Estimates, from a fitted model

# ML-estimated volume per atom V₀ [Å³]; ML-estimated formation enthalpy [eV per atom]
Rb4ZnCd2H10 | 18.10, -0.19
Ag1 Gd1 Zn1 | 21.4, -0.35
Ba3 Cr1 Na1 O6 | 16.44, -2.65
Bi1 Gd1 Ni2 | 18.25, -0.50
MgZnY₀.₀₉Fe₃.₉₁O₈ (Fd3̄m) | 10.62, -1.98
Hg9As5I6 | 30.8, -0.18
Al1 As3 Na2 O12 Sr2 (P2₁/c) | 13.36, -2.38
Cu2 Ge1 S8 Sc3 | 19.33, -1.37
Cl1 H1 O4 Pt1 | 13.21, -0.40
Ta2Ag2Se2H6Cl8O | 19.37, -0.94
Cu1 H1 O5 Rb1 Se1 | 14.09, -1.17
N3 Na1 O4 | 12.92, -0.47
Ba3 Gd2 O11 Zn5 | 14.61, -2.63
B7 H2 K1 O12 | 10.31, -2.45
Ba2 H4 Li3 O18 P5 | 11.80, -2.50
Nd₂V₂Cu₁₄H₁₁C₄ | 10.34, -0.10
NaHgSeCl | 26.2, -0.99
SiSnS3 | 24.0, -0.68
Co4 Nd1 P1 | 13.82, -0.51
Fe2 Se7 Sn2 | 24.0, -0.39
Li2 S14 Se9 Sn12 Ta4 | 24.3, -0.69
Be3 Cl1 Na4 O12 P3 | 12.47, -2.71
Mo21 Se23 Tl5 | 22.6, -0.50
Ag4 Al1 Bi1 Pb1 S6 | 22.1, -0.44